Estimates for ideal, clean interfaces

Task: estimate the ML-estimated r²SCAN+rVV10 result for Pnma YF3(010) on P4/nmm SrHBr(001).
Answer: work of interfacial separation 0.32 J/m2

Q: What does ML-estimated r²SCAN+rVV10 give for F-43m InP(110) on Pnma LaLuO3(100)?
A: The work of interfacial separation is 1.37 J/m2.

Q: What does ML-estimated r²SCAN+rVV10 give for a film of cubic NdSe(100) on tetragonal Ta2Ni(110)?
A: The work of interfacial separation is 2.65 J/m2.

Q: What does ML-estimated r²SCAN+rVV10 give for C2/m Ga2O3(100) on Fddd SrN6(001)?
A: The work of interfacial separation is 0.51 J/m2.

Q: What does ML-estimated r²SCAN+rVV10 give for Y(0001) on Ta-ended TaN(10−11) (tungsten carbide structure) (remark: this method has passed no lab check, and failed one on pairs that react)?
A: The work of separation (WoS) is 3.1 J/m2.

Task: estimate the ML-estimated r²SCAN+rVV10 result for Cmcm Ca3VN3(100) on P42/nmc HfO2(001).
Answer: work of interfacial separation 1.49 J/m2

Task: estimate the ML-estimated r²SCAN+rVV10 result for I4/mcm Hf2Si(001) on R-3m Th3N4(0001) (remark: this method failed a lab check: work of separation).
Answer: work of interfacial separation 2.94 J/m2

Task: estimate the ML-estimated r²SCAN+rVV10 result for TiAl(101)/Li-ended LiAlO2(101) (remark: this method failed a lab check: a work of adhesion's change between two substrates).
Answer: work of separation (WoS) 1.14 J/m2

Task: estimate the ML-estimated r²SCAN+rVV10 result for a film of cubic V3Sn(100) on rhombohedral Al4C3(0001) (remark: this method failed a lab check: work of separation).
Answer: work of interfacial separation 1.89 J/m2

Task: estimate the ML-estimated r²SCAN+rVV10 result for P-3m1 Sc2C(01-11) on Pm-3m CsBr(110) (remark: this method failed a lab check: work of separation).
Answer: work of interfacial separation 0.7 J/m2

Task: estimate the ML-estimated r²SCAN+rVV10 result for Fm-3m Co2FeGa(100) on Fm-3m NaI(100) (remark: this method failed a lab check: work of separation).
Answer: work of interfacial separation 0.65 J/m2

Q: What does ML-estimated r²SCAN+rVV10 give for a film of hexagonal Zr(10-11) on hcp Os(10-11)?
A: The work of interfacial separation is 5.55 J/m2.

Q: What does ML-estimated r²SCAN+rVV10 give for CoAl(110)/YB-ended YB2(11−21) (remark: this method has passed no lab check, and failed one on pairs that react)?
A: The work of separation (WoS) is 3.39 J/m2.

Task: estimate the ML-estimated r²SCAN+rVV10 result for Tl(0001)/N-ended Ti3AlN(111) (remark: this method has passed no lab check, and failed one on pairs that react).
Answer: work of separation (WoS) 1.24 J/m2

Task: estimate the ML-estimated r²SCAN+rVV10 result for Pnma GeSe(100) on P63mc MgTe(10-10).
Answer: work of interfacial separation 0.39 J/m2

Q: What does ML-estimated r²SCAN+rVV10 give for Pmn21 AgCd2GaS4(100) on Fm-3m MgO(100)?
A: The work of interfacial separation is 0.44 J/m2.

Q: What does ML-estimated r²SCAN+rVV10 give for a film of cubic ZrIr3(111) on trigonal PtS2(0001) (remark: this method failed a lab check: work of separation)?
A: The work of interfacial separation is 2.04 J/m2.

Q: What does ML-estimated r²SCAN+rVV10 give for a film of antiperovskite K3AuO(110) on orthorhombic LaScO3(001)?
A: The work of interfacial separation is 0.73 J/m2.

Q: What does ML-estimated r²SCAN+rVV10 give for La(111)/CaO(001) (remark: this method failed a lab check: a work of adhesion's change between two substrates)?
A: The work of separation (WoS) is 0.84 J/m2.

Q: What does ML-estimated r²SCAN+rVV10 give for a film of monoclinic HfZrO4(001) [ferroelectric hafnia (100)] on orthorhombic CsCuO(100)?
A: The work of interfacial separation is 1.11 J/m2.

Task: estimate the ML-estimated r²SCAN+rVV10 result for a film of tetragonal FePt(101) on zircon-type TbVO4(100) (remark: this method failed a lab check: work of separation).
Answer: work of interfacial separation 1.14 J/m2

Task: estimate the ML-estimated r²SCAN+rVV10 result for Im-3m Mo(110) on P63/mmc ScTe(10-10).
Answer: work of interfacial separation 1.51 J/m2

Task: estimate the ML-estimated r²SCAN+rVV10 result for P63/mmc Ti(10-11) on Pnma NiGe(101).
Answer: work of interfacial separation 4.28 J/m2

Task: estimate the ML-estimated r²SCAN+rVV10 result for a film of cubic LaMg2(100) on rhombohedral NiTiO3(0001) (remark: this method failed a lab check: work of separation).
Answer: work of interfacial separation 2.48 J/m2